Calculated results with some random noise added

monoclinic ZrO2, Ge on Zr's site next to Y on Zr's site
functional: approximate HSE06
transition level above valence band (-1/-3): 3.9 eV

wurtzite GaN, single As atom replacing N immediately neighbouring Li at a site normally held by Ga
functional: approximate HSE06
remark: As_N–Li_Ga can rearrange into a lower defect
defect-pair binding energy for As_N(0) + Li_Ga(0) → As_N–Li_Ga(0): 2.09 eV

4H-SiC, nearest-neighbor pair of a N_i interstitial and Ti substituting for Si
functional: approximate HSE06
remark: Ti_Si–N_i can rearrange into a lower defect; N_i can rearrange into a lower defect
binding energy (positive if they attract) (Ti_Si(0) + N_i(-1) → Ti_Si–N_i(-1)): 1.77 eV

monoclinic Ga2O3, S_O-Zn_Ga complex
functional: approximate HSE06
remark: S_O–Zn_Ga(+5) can rearrange into a lower defect; S_O–Zn_Ga(+5) has rearranged away from the named sites; S_O–Zn_Ga(+5) may not be converged; the host may rearrange around S_O–Zn_Ga(+5)
+5/+3 level relative to the VBM: 1.66 eV

h-BN, Si in place of one B atom paired with the B vacancy
functional: approximate HSE06
remark: Si_B–v_B(+1) has rearranged away from the named sites
transition level above valence band (+1/0): 1.45 eV

InGaZnO4 (P2/m), complex of Ga substituting for Zn and N at an O site, an ordered alloy
functional: approximate HSE06
binding energy for all-neutral constituents: 1.39 eV

bixbyite In2O3, Zn on the In sublattice paired with F at an interstitial site at nearest-neighbour distance
functional: approximate HSE06
remark: Zn_In–F_i can rearrange into a lower defect; F_i can rearrange into a lower defect
binding energy of the -1 complex: -0.02 eV

zinc-blende CdTe (F-43m), P atom occupying a Te site beside As on the Te site
functional: approximate HSE06
remark: a lower state of As_Te–P_Te(+1) may be missing
+1/-2 level relative to the VBM: 0.64 eV

HfZrO4 (Pc), single Mg atom replacing Hf next to the Sr-on-Hf substitution, an ordered alloy
functional: approximate HSE06
remark: the host may rearrange around Mg_Hf–Sr_Hf(+2); the host may rearrange around Mg_Hf–Sr_Hf(+1)
thermodynamic charge transition level (+2/+1) from the valence band: 0.57 eV

zinc-blende SiGe (F-43m), substitutional P on the Ge site in the first coordination shell of a single O interstitial, an ordered alloy
functional: approximate HSE06
ε(+1/-1) referenced to the valence band edge: 0.88 eV

baddeleyite-type HfO2, nearest-neighbor pair of an O_i interstitial and an O interstitial
functional: approximate HSE06
transition level above valence band (+2/+1): 1.47 eV

zinc-blende GaAs, complex of Mg on the Ga site and an extra, interstitial Li atom
functional: approximate HSE06
binding energy with pair and constituents neutral: 1.52 eV

rhombohedral LaAlO3 (R-3c), vacant Al site paired with Mg on the Al sublattice at nearest-neighbour distance
functional: approximate HSE06
remark: the host may rearrange around Mg_Al–v_Al(+2); the host may rearrange around Mg_Al–v_Al(0)
(+2/0) level measured from the valence band maximum: 0.75 eV

Al2O3 (R-3c), Zr on interstitial sites in charge state +2, corundum
functional: approximate r2SCAN
kinetic barrier to long-range diffusion (along [0 0 1]): 2.4 eV

diamond cubic Si (Fd-3m), Al_Si-V_Si complex
functional: approximate HSE06
binding energy of the complex formed via Al_Si(-1) + v_Si(-1) → Al_Si–v_Si(-2): 1.14 eV

wurtzite AlN, H interstitial beside Be on the Al site
functional: approximate HSE06
neutral binding energy: 5.17 eV

zinc-blende GaSb, P interstitial in the -1 charge state
functional: approximate HSE06
remark: The final single points moved r2SCAN's barrier by +0.25 eV, so it depends on the k-points, or on which electronic state a run finds
migration energy (in all three dimensions): 1.21 eV

hafnon (HfSiO4), complex of Si substituting for Hf and Y on the Hf site
functional: approximate HSE06
-1/-2 level, VBM-referenced: 5.77 eV

2H-WS2, V_W vacancy
functional: approximate HSE06
0/-1 charge-state transition energy above the VBM: 0.68 eV

rutile TiO2, complex of the O vacancy and the Al-on-Ti substitution at nearest-neighbour separation
functional: approximate HSE06
remark: sensitive to the host's soft mode
transition level above valence band (+2/+1): 0.56 eV

TaC (Fm-3m), substitutional Mg on the Ta sublattice diffusing with a Ta vacancy, rock-salt
functional: approximate r2SCAN
remark: The lowest form has the vacancy as far from the guest as the definition allows, so they may repel, and be kept together only by the definition
diffusion barrier (in all three dimensions): 5.55 eV

TiC, Ta_Ti-V_Ti pair, rock-salt
functional: approximate r2SCAN
remark: The search reached its limit of time before it had tried every likely hop, so a lower path is likelier than usual; The C atoms round a vacancy of Ti can bond to each other in many ways, of which a search meets only some
migration barrier (in all three dimensions): 6.58 eV